Approximate values from a learned model for known or invented materials (not calculations).

ML-r2SCAN+rVV10 with HSE06 band edges gives a cubic GeTe(100)/monoclinic HfZrO<sub>4</sub>(001) [ferroelectric hafnia (100)] heterostructure a valence-band offset (GeTe minus HfZrO<sub>4</sub>) of 4.4 eV.

ML-r²SCAN predicts that Co<sub>4</sub>GaRu (C2/m) has an E<sub>f</sub> of 0.0 eV atom⁻¹.

ML-HSE06 predicts that CuZnCoF6 (C2/c) has an ion-clamped dielectric constant of 2.4.

ML-r2SCAN+rVV10 with HSE06 band edges predicts that Sn on Al's site in AgAl3Sb2Se2 (P-4m2) (in the growth that favours it most) (remark: further charges may be stable) has a formation energy (E<sub>F</sub> = E<sub>g</sub>/2) of 0.9 eV.